single-layer PtTe₂ on an Os(0001) electrode by ML-r2SCAN+rVV10 -> work of adhesion W_adh for rigid separation 1.8 J/m^2
single-layer BiOI on a ZrSiS electrode by ML-r2SCAN+rVV10 -> work of adhesion W_adh for rigid separation 0.3 J/m^2
single-layer SnSe₂ on a Co(0001) electrode by ML-r2SCAN+rVV10 -> work of adhesion W_adh for rigid separation 3.3 J/m^2
single-layer α-In₂Se₃ (tetrahedral In down) on a Sn(101) electrode by ML-r2SCAN+rVV10 -> work of adhesion W_adh for rigid separation 0.3 J/m^2
single-layer WS₂ on a ZrSiSe electrode by ML-r2SCAN+rVV10 -> work of adhesion W_adh for rigid separation 0.3 J/m^2
monolayer PtTe2 on Pt(111) by ML-r2SCAN+rVV10 -> work of adhesion W_adh for rigid separation 1.8 J/m^2
single-layer SnS₂ on a Zn(0001) electrode by ML-r2SCAN+rVV10 -> work of adhesion W_adh for rigid separation 0.5 J/m^2
single-layer SnO on a PtTe₂ electrode by ML-r2SCAN+rVV10 -> work of adhesion W_adh for rigid separation 0.2 J/m^2
monolayer Bi2Se3 on Pb(110) by ML-r2SCAN+rVV10 -> work of adhesion W_adh for rigid separation 0.5 J/m^2
monolayer Bi2Se3 on Mg(0001) by ML-r2SCAN+rVV10 -> work of adhesion W_adh for rigid separation 2.1 J/m^2
single-layer GaSe on a Cr(110) electrode by ML-r2SCAN+rVV10 -> work of adhesion W_adh for rigid separation 1.4 J/m^2
single-layer WSSe (Se side down) on a Rh(100) electrode by ML-r2SCAN+rVV10 -> work of adhesion W_adh for rigid separation 1.4 J/m^2